Estimated by a model fitted to DFT

| Formula | Functional | Remark | Work of separation [J/m²] |
|---|---|---|---|
| BaCu<sub>2</sub>O<sub>2</sub> (100) deposited on ZnFe<sub>2</sub>O<sub>4</sub> (111) | estimated r²SCAN+rVV10 | - | 1.27 |
| Im-3m Li(100) on Pnma Nb2C(100) | estimated r²SCAN+rVV10 | - | 2.25 |
| LaMg<sub>3</sub> (111) deposited on Hf (10-10) | estimated r²SCAN+rVV10 | - | 2.43 |
| P-3m1 MgAl2C2(10-11) on Pnma Ca2SiO4(100) | estimated r²SCAN+rVV10 | - | 1.53 |
| Immm Nb3B4(001) on Pm-3m LaSn3(110) | estimated r²SCAN+rVV10 | - | 2.92 |
| Mo<sub>5</sub>Ge<sub>3</sub> (101) deposited on K<sub>2</sub>SO<sub>4</sub> (100) | estimated r²SCAN+rVV10 | this method failed a lab check: work of separation | 0.48 |
| Ba (110) on a Zr-terminated 211 MAX-type Zr<sub>2</sub>SnC (0001) substrate | estimated r²SCAN+rVV10 | this method has passed no lab check, and failed one on pairs that react | 1.59 |
| Sr (111) on a GeO<sub>2</sub> (100) (rutile type) substrate | estimated r²SCAN+rVV10 | this method failed a lab check: a work of adhesion's change between two substrates | 2.35 |
| Pb(111) on Zr-ended ZrB2(0001) (aluminium diboride structure) | estimated r²SCAN+rVV10 | this method has passed no lab check, and failed one on pairs that react | 2.59 |
| Pm-3m LuPd(100) on C2/m Sr2Ru3O10(100) | estimated r²SCAN+rVV10 | - | 4.84 |
| P21/m Ta2Se3(10-1) on Fm-3m Ir2P(111) | estimated r²SCAN+rVV10 | - | 1.24 |
| HfIr<sub>3</sub> (111) deposited on B<sub>13</sub>C<sub>2</sub> (0001) | estimated r²SCAN+rVV10 | - | 5.88 |
| Ba<sub>2</sub>ZnN<sub>2</sub> (001) deposited on monoclinic Al<sub>2</sub>O<sub>3</sub> (100) | estimated r²SCAN+rVV10 | - | 0.55 |
| Sc (0001) on a tungsten carbide-type MoC (10−10) substrate | estimated r²SCAN+rVV10 | this method has passed no lab check, and failed one on pairs that react | 5.33 |
| MgO (100) deposited on HgF<sub>2</sub> (100) | estimated r²SCAN+rVV10 | - | 1.22 |
| Ni<sub>2</sub>Si (100) deposited on KSmS<sub>2</sub> (0001) | estimated r²SCAN+rVV10 | this method failed a lab check: work of separation | 0.44 |
| B<sub>6</sub>O (01-12) deposited on Sr<sub>3</sub>BiN (100) | estimated r²SCAN+rVV10 | - | 2.01 |
| LaZn (111) deposited on FePt (001) | estimated r²SCAN+rVV10 | - | 3.34 |
| Pd<sub>3</sub>S (110) deposited on SrRuO<sub>3</sub> (100) | estimated r²SCAN+rVV10 | - | 1.98 |
| AgMg (110) on a Mo-terminated CuAl2-type Mo<sub>2</sub>B (001) substrate | estimated r²SCAN+rVV10 | this method has passed no lab check, and failed one on pairs that react | 3 |
| Ca<sub>2</sub>AsI (10-11) deposited on RbNdSe<sub>2</sub> (0001) | estimated r²SCAN+rVV10 | - | 0.28 |
| W<sub>2</sub>C (101) deposited on HfB<sub>2</sub> (10-11) | estimated r²SCAN+rVV10 | - | 4.57 |
| ScAl<sub>3</sub> (110) deposited on YB<sub>2</sub> (10-11) | estimated r²SCAN+rVV10 | - | 2.34 |
| F-43m InP(110) on P-4m2 AlGaAs2(001) [zincblende (100)] | estimated r²SCAN+rVV10 | - | 0.76 |
| TbN (100) deposited on GeAsSe (001) | estimated r²SCAN+rVV10 | - | 0.66 |
| ZrIr<sub>3</sub> (100) deposited on Cu<sub>2</sub>HgSiTe<sub>4</sub> (001) | estimated r²SCAN+rVV10 | this method failed a lab check: work of separation | 2.64 |
| YCu<sub>5</sub> (0001) deposited on Ba<sub>5</sub>Ta<sub>4</sub>O<sub>15</sub> (0001) | estimated r²SCAN+rVV10 | this method failed a lab check: work of separation | 0.95 |
| fcc Co (110) deposited on ZrSiO<sub>4</sub> (100) | estimated r²SCAN+rVV10 | this method failed a lab check: work of separation | 1 |
| Im-3m V(110) on R-3m TlBiTe2(10-14) | estimated r²SCAN+rVV10 | this method failed a lab check: work of separation | 2.5 |
| P63/m Ti3Se4(10-10) on Pm-3m TmAu(110) | estimated r²SCAN+rVV10 | - | 1.94 |
| VB (010) deposited on NaInSe<sub>2</sub> (01-12) | estimated r²SCAN+rVV10 | this method failed a lab check: work of separation | 2.15 |
| Fm-3m LaMg3(110) on C2/m AlNbO4(110) | estimated r²SCAN+rVV10 | this method failed a lab check: work of separation | 1.63 |